Rough figures, taken from calculations and perturbed at random.

The binding energy E_b (energy released on pairing) for Ga_{Hf}^0 + La_{Hf}^0 ⇌ (Ga_{Hf}–La_{Hf})^0 obtained with approximate PBE0 for the Ga_{Hf}–La_{Hf} pair in ordered Hf0.5Zr0.5O2 (Pc, chemically ordered alloy) (remark: the host may rearrange around Ga_Hf–La_Hf(0)) is 1.51 eV.
In approximate HSE06, the binding energy E_b (energy released on pairing) for E_F at the CBM associated with the N_{O}–Zr_{Sc} pair in C-type scandium(III) oxide is 0.0 eV.
The approximate HSE06 data give the binding energy E_b (energy released on pairing) for N_{O}^1+ + N_{O}^1+ + h⁺ ⇌ (N_{O}–N_{O})^3+ for the N_{O}–N_{O} pair in α-quartz silicon dioxide (remark: the host may rearrange around N_O–N_O(+3); N_O–N_O(+3) may not be converged) as about 2.25 eV.
We consider the H_{i}–O_{i} pair in diamond cubic silicon (Fd-3m), for which the approximate HSE06 binding energy E_b (energy released on pairing) for E_F at midgap is 0.43 eV.
According to approximate HSE06, the binding energy E_b (energy released on pairing) for E_F at the VBM for Zn on Cu's site next to a vacancy of O in Cu2O (Pn-3m) equals about 0.60 eV.
The binding energy E_b (energy released on pairing) for E_F at the CBM obtained with approximate HSE06 for the Cu_{Zn}–N_{O} pair in wurtzite zinc(II) oxide is 0.53 eV.
For the binding energy E_b (energy released on pairing) for Mg_{Hf}^2- + v_{O}^0 ⇌ (Mg_{Hf}–v_{O})^2- of the Mg_{Hf}–v_{O} pair in monoclinic hafnium dioxide (P2_1/c), approximate HSE06 yields about -0.2 eV.
Evaluating the binding energy E_b (energy released on pairing) for Al_{Zr}^1- + Ta_{Hf}^1- ⇌ (Al_{Zr}–Ta_{Hf})^2- for Al on Zr's site next to Ta on Hf's site in HfZrO4 (Pc, an ordered alloy) with approximate HSE06 gives 0.04 eV.
The value we adopt for the approximate r²SCAN binding energy E_b (energy released on pairing) for Ti_{Zr}^1- + Y_{Zr}^1- ⇌ (Ti_{Zr}–Y_{Zr})^2- of Ti on Zr's site next to Y on Zr's site in monoclinic ZrO2 (P21/c) is 0.03 eV.
In approximate PBE0, the binding energy E_b (energy released on pairing) for C_{Si}^0 + P_{Si}^1- ⇌ (C_{Si}–P_{Si})^1- associated with the C_{Si}–P_{Si} pair in quartz (silicon dioxide) (P3_221) (remark: the host may rearrange around C_Si–P_Si(-1)) is 1.57 eV.
Turning to the Mg_{Ti}–Sc_{Ti} pair in tetragonal strontium titanium oxide (I4/mcm) (remark: sensitive to the host's soft mode; the perfect host can distort, which the reference lacks; Mg_Ti–Sc_Ti(-1) has rearranged away from the named sites; the host may rearrange around Mg_Ti–Sc_Ti(-1); the host may rearrange around Mg_Ti(0)), the approximate r²SCAN binding energy E_b (energy released on pairing) for Mg_{Ti}^0 + Sc_{Ti}^1- ⇌ (Mg_{Ti}–Sc_{Ti})^1- amounts to about -0.25 eV.
